Estimates, from a fitted model

For each compound: ML-estimated lattice constant a [Å]; ML-estimated thermal conductivity [W/(m K)]; ML-estimated θ_D [K]; ML-estimated average atomic volume [Å³]
hexagonal CoIr₃ (P6₃/mmc) | 3.366 67 384 13.5
La2Ru2S7 (Fd-3m) | 10.14 1.93 325 19.9
cubic NiGeAs₂ (Im-3) | 7.46 15.7 302 17.6
tetragonal Zr₃SiO₈ (I-42m) | 5.079 4.95 514 10.8
hexagonal Ba₃Nd₃N₅O₁₅ (P6₃mc) | 7.34 1.43 283 14.9
Ca3ZnS4 (Fm-3m) | 6.86 3.72 379 22
tetragonal Dy₂Be₂SiO₇ (P-42₁m) | 7.55 4.16 576 10.6
hexagonal DyInNi₄ (P6/mmm) | 6.162 17.3 318 14.6